Rough figures, taken from calculations and perturbed at random.

Question: For the Sb_Sn-Zn_Sn associate in cassiterite (tin dioxide), what is the Eb (neutral pair from neutral constituents, positive = bound) in approximate HSE06? Answer: 2.4 eV.
Q: What is the approximate HSE06 Eb (neutral pair from neutral constituents, positive = bound) for Sc on Hf's site next to Ta on Hf's site in HfO2 (Pca21)? A: 4.17 eV.
For reference, the approximate HSE06 Eb (neutral pair from neutral constituents, positive = bound) for the As_Si-N_O associate in alpha-quartz silica is 3.3 eV.
Next is P on N's site next to P on N's site in wurtzite GaN (P63mc), where approximate HSE06 puts the Eb (neutral pair from neutral constituents, positive = bound) at 0.04 eV.
When the Si_Ga-Sn_Ga associate in gallium arsenide (GaAs) is treated with approximate HSE06, the Eb (neutral pair from neutral constituents, positive = bound) is -0.63 eV.
The value we adopt for the approximate HSE06 Eb (neutral pair from neutral constituents, positive = bound) of the Ge_Si-Sn_Si associate in silicon (Si) is -0.7 eV.
Question: For O on N's site next to a vacancy of Si in β-Si3N4 (P63/m) (remark: the host may rearrange around O_N–v_Si(0); O_N–v_Si can rearrange into a lower defect; the host may rearrange around O_N(0); v_Si can rearrange into a lower defect), what is the Eb (neutral pair from neutral constituents, positive = bound) in approximate HSE06? Answer: about 6.05 eV.
Going by approximate HSE06, the Eb (neutral pair from neutral constituents, positive = bound) for the Nᵢ-Oᵢ associate in silicon (Si) should be 1.5 eV.
For a system consisting of the Be_Si-P_Si associate in 4H-silicon carbide (No. 186), the approximate HSE06 Eb (neutral pair from neutral constituents, positive = bound) is about 4.0 eV.
Result for the Al_Hf-Ti_Hf associate in baddeleyite-type hafnium oxide, approximate HSE06 level, Eb (neutral pair from neutral constituents, positive = bound): 0.3 eV.
The entry for the B_Si-C_Si associate in 4H-silicon carbide records the approximate HSE06 Eb (neutral pair from neutral constituents, positive = bound) as 0.3 eV.
In the approximate HSE06 description of the C_N-Hᵢ associate in β-silicon nitride, the Eb (neutral pair from neutral constituents, positive = bound) is about 4.1 eV.
